Rough figures, taken from calculations and perturbed at random.

According to approximate PBE0, the E_bind (positive if bound) for Ca_Zr (q = 0) + Sc_Zr (q = 0) -> (Ca_Zr-Sc_Zr) (q = 0) for the (Ca_Zr–Sc_Zr) defect complex in monoclinic ZrO₂ (P2₁/c) (remark: the host may rearrange around Ca_Zr–Sc_Zr(0); the host may rearrange around Ca_Zr(0)) equals about 0.59 eV.
Estimated highest transition-state energy among solute hops for Si-vacancy-assisted migration of Si-site Te in Si (neutral charge state, unpaired electrons: 2) (remark: If the spin changes on the way, to 0 unpaired electrons, the barrier in r2SCAN could be as low as 1.95 eV; If the spin changes on the way, to 0 unpaired electrons, the barrier in HSE06 could be as low as 1.97 eV) (approximate HSE): 0.69 eV.
The E_bind (positive if bound) for F_O (q = +1) + Hf_Al (q = +1) -> (F_O-Hf_Al) (q = +2) obtained with approximate HSE for F on O's site next to Hf on Al's site in theta-Al2O3 (C2/m) is about -1.23 eV.
We report the approximate HSE E_bind (positive if bound) for Li_Ga (q = -1) + Zn_Ga (q = -1) -> (Li_Ga-Zn_Ga) (q = -2) for Li on Ga's site next to Zn on Ga's site in β-Ga2O3 (C2/m) as -0.03 eV.
As for Nb₀.₈Mg₀.₂O₁.₈₉N₀.₂₁ on top of 4H-SiC (remark: a learned potential made the glass; this method failed a lab check: barrier for electrons), the conduction band offset (CBO, Nb₀.₈Mg₀.₂O₁.₈₉N₀.₂₁ relative to 4H-SiC) with approximate r2SCAN with hybrid band edges comes out at -0.3 eV.
Q: What is the approximate r²SCAN highest transition-state energy among solute hops for Ni-vacancy-assisted migration of Ni-site Ti in orthorhombic NiSi (Pnma) (remark: The lowest form has the vacancy as far from the guest as the definition allows, so they may repel, and be kept together only by the definition)? A: about 0.41 eV.
System: tetragonal CuBS₂ (101) deposited on cubic Sc₂O₃ (100); functional: approximate r2SCAN+rVV10 with HSE06 band edges; conduction band offset of CuBS₂ with respect to Sc₂O₃: about -1.22 eV.
